ML estimates (not first-principles results).

Calculations on the (010) surface of ScTe5 (Cmcm) with ML-r2SCAN+rVV10 yield an E_vac − E_F of 5.1 eV.